Crystal & Symmetry & Method & Estimated electronic band gap [eV] \\
\hline
Sr2CaPd3Sc4 & P-4m2 & ML-HSE06 & 0.00 \\
Ce4Mo3W3S8 & P2_1/m & ML-HSE06 & 0.00 \\
U4TaN2 & Cmcm & ML-HSE06 & 0.00 \\
Cd2Si2As3P & C2 & ML-HSE06 & 1.69 \\
BaTeF6 & C2/m & ML-HSE06 & 5.39 \\
caesium tantalate & P4mm & ML-HSE06 & 3.65 \\
Na2TlCl3 & C2/m & ML-HSE06 & 4.37 \\
KVCl6 & R-3 & ML-HSE06 & 1.73 \\